Formula; Symmetry; System; Method; Remark; Result
ZrTiTe6; Pm; -; ML-r2SCAN+rVV10; without LO-TO splitting; highest-frequency Γ mode without LO–TO splitting 261 cm^-1
Ag(111)/Li-terminated γ-LiAlO2-type LiAlO2(101); -; -; ML-r2SCAN+rVV10 with HSE06 band edges; -; Schottky barrier to the conduction band 3.1 eV
CaZnO3; P63/mmc; neutral O vacancy, O-rich; ML-r2SCAN+U; -; defect formation energy -0.2 eV
Sr2SF2; I4/mmm; S vacancy; ML-HSE06; further charges may be stable; transition level ε(+/0) measured from the VBM 3.0 eV
Ni8O7; P21/m; -; ML-r2SCAN; -; heat of formation -1.0 eV atom⁻¹
YPaSe4; P2/c; -; ML-r2SCANh; -; predicted E_gap 1.7 eV
Y2CrFeO7; Imma; -; ML-HSE06; -; predicted E_gap 1.2 eV
Zn0.375Cd0.625Se/In0.5625Al0.4375P0.625Sb0.375 on InP(001); -; -; ML-HSE06+SOC; this method failed a lab check; conduction band offset E_c(In0.5625Al0.4375P0.625Sb0.375) − E_c(Zn0.375Cd0.625Se) 0.7 eV
tetragonal Ba2ZnN2(001) on top of tetragonal CuInS2(101); -; -; ML-r2SCAN+rVV10 with HSE06 band edges; -; valence band offset E_v(Ba2ZnN2) − E_v(CuInS2) 0.7 eV
SrYZn6Ga3; P6_3mc; -; ML-r2SCAN, quasi-harmonic to first order; -; r²SCAN orientation-averaged coefficient of linear thermal expansion at 300 K 18 10⁻⁶/K
Cu2ZnS2; Pm; -; ML-r2SCAN; without LO-TO splitting; highest-frequency Γ mode without LO–TO splitting 349 cm^-1
CeO2; Fm-3m; Sb substituting for O (SbO), in the growth that favours it most; ML-r2SCAN with HSE06 band edges; further charges may be stable; energy of defect formation with the Fermi level at the gap centre 4.9 eV
Li6In4Ni6Rh7(100) slab; P4/nmm; -; ML-r2SCAN; -; surface energy σ 1.4 J/m²
AuCr/HfO2, with 4.5 interfacial O atoms per nm²; -; -; ML-r2SCAN; a learned potential made the glass; work of separation W_sep without relaxation 2.8 J/m²
Ga4As2O9(170) slab; Pbam; from the bulk band edges; ML-HSE06; -; E_vac − E_VBM 7.8 eV
PrSc(BO3)2; R-3; -; ML-HSE06; 4f levels left out; predicted E_gap 6.5 eV
AlZn4Fe3N4O4; Pmc21; (102) surface, from the bulk band edges; ML-r2SCAN+U; -; E_vac − E_VBM 5.3 eV
rhombohedral RbLuS2(10-14) on top of cubic ScNiSb(110); -; -; ML-r2SCAN+rVV10 with HSE06 band edges; -; valence band offset E_v(RbLuS2) − E_v(ScNiSb) -2.5 eV
YAuSn2; Cmcm; -; ML-r2SCAN; -; heat of formation -0.5 eV atom⁻¹
SrCo2Si2; I4/mmm; -; ML-r2SCAN, quasi-harmonic to first order; -; r²SCAN orientation-averaged coefficient of linear thermal expansion at 300 K 10 10⁻⁶/K
α-W; -; dilute solid solution of antimony; ML-r2SCAN; -; dissolution energy from the elemental solute 2.2 eV
Al0.9B0.1O1.5/4H-SiC stack; -; -; ML-r2SCAN with hybrid band edges; "a learned potential made the glass; this method failed a lab check"; CBO (Al0.9B0.1O1.5 relative to 4H-SiC) 1.1 eV
amorphous Si48Sc32Mg20 oxide; -; -; an ML model of a learned potential; -; specific mass 2.9 g/cm^3
crystalline Ta3Be/ZrO2; -; -; ML-r2SCAN; "a learned potential made the glass; this method failed a lab check"; effective work function of the metal on the dielectric 3.7 eV
crystalline TaZr/Al2O3, with 7 interfacial O atoms per nm²; -; -; ML-r2SCAN; "a learned potential made the glass; this method failed a lab check"; effective work function of the metal on the dielectric 3.5 eV
Ag3Sn(0001) slab; P-6m2; -; ML-r2SCAN; -; surface energy σ 0.7 J/m²
amorphous Si73Fe20H7 at 2.418 g/cm³; -; -; ML-r2SCAN+rVV10; a learned potential made the glass; E-modulus 138 GPa
Y3Se4; R-3m; neutral Se vacancy, Se-rich; ML-r2SCAN+rVV10; -; defect formation energy 4.4 eV
amorphous NiSe (atomic ratio Ni:Se = 34:66); -; -; ML-r2SCAN+rVV10; a learned potential made the glass; energy of formation -0.2 eV atom⁻¹
SF4; P2/c; -; ML-r2SCAN+rVV10; -; predicted E_gap 5.4 eV
Ba2BiIrO6(100) slab; P-1; from the bulk band edges; ML-HSE06; -; E_vac − E_VBM 3.6 eV
amorphous AlTa (atomic ratio Al:Ta = 87:13); -; -; ML-r2SCAN; "a learned potential made the glass; the modulus is about 15% above a fully relaxed glass's"; E-modulus 111 GPa